Rough figures, taken from calculations and perturbed at random

approximate HSE06 hybrid DFT run on bixbyite In2O3, N–F defect pair (N_O–F_i) (remark: N_O–F_i can rearrange into a lower defect) finished: double acceptor level (−1/−2) below E_c = 0.18 eV
approximate HSE06 hybrid DFT run on orthorhombic HfO2 [Pca2_1], Sc–Zr defect pair (Sc_Hf–Zr_Hf) finished: complex binding energy (positive if bound) for E_F at the CBM = -0.42 eV
approximate HSE06 hybrid DFT run on monoclinic ordered Hf0.5Zr0.5O2 [Pc], C–F defect pair (C_O–F_O), alloy in an ordered configuration finished: complex binding energy (positive if bound) for C_O⁻² + F_O⁰ → (C_O–F_O)⁻² = 0.28 eV
approximate HSE06 hybrid DFT run on monoclinic ZrO2 [P21/c], La on Zr's site next to Nb on Zr's site finished: complex binding energy (positive if bound) for La_Zr⁰ + Nb_Zr⁺¹ → (La_Zr–Nb_Zr)⁺¹ = 0.14 eV
approximate HSE06 hybrid DFT run on wurtzite GaN, Li–S defect pair (Li_Ga–S_N) finished: donor level (+1/0) above E_v = 0.2 eV
approximate HSE06 hybrid DFT run on Si-I, Ge–Co defect pair (Ge_Si–Co_i) (remark: at or just beyond a band edge in HSE06) finished: donor level (+1/0) above E_v = 1.21 eV
approximate r2SCAN meta-GGA run on corundum Al2O3 [R-3c], Ni_i migration, q=0 finished: three-dimensional migration energy = 1.49 eV
approximate r2SCAN meta-GGA run on wurtzite ZnO [P6_3mc], La_i migration, q=+3 (remark: In r2SCAN a form with the displaced host atom further from the guest, or the host further rearranged, lies up to 0.5 eV below the lowest compact form) finished: three-dimensional migration energy = 1.13 eV